{"compound": "MnCa3O4", "space_group": "I4/mmm, No. 139", "method": "ML-r²SCAN+U", "predicted band gap [eV]": 3.29}